Estimates from a network trained on simulations for real and hypothetical materials (not calculations)

| Crystal | Symmetry | Theory | E_form [eV per atom] |
|---|---|---|---|
| Ir5MgMn4 | P4/mmm, No. 123 | ML-r2SCAN | -0.40 |
| Cu4LaNi7Pd7Y | P2/c, No. 13 | ML-r2SCAN | -0.25 |
| AuP2Sr2 | C2/m, No. 12 | ML-r2SCAN+rVV10 | -1.07 |
| CoMg14MnO16 | Pmmm, No. 47 | ML-r2SCAN+U | -2.87 |
| Au3Cr21Fe4Mn20 | C222_1, No. 20 | ML-r2SCAN | 0.03 |
| La2AuSi4 | Amm2 | ML-r2SCAN | -0.69 |
| La6Tc2OsO9 | Pnma | ML-r2SCAN+rVV10 | -2.86 |
| Al12N6Nb2Pm9Ta4 | P4_2/n, No. 86 | ML-r2SCAN | -0.88 |
| ScZr2InN | P4/mmm | ML-r2SCAN | -1.06 |
| As6FeGe2O24Ti3 | Pmm2, No. 25 | ML-r2SCAN+U | -1.90 |
| GaCO2N | C2/c | ML-r2SCAN | -1.08 |
| AgBiCaS3 | P2_1/m, No. 11 | ML-r2SCAN | -0.98 |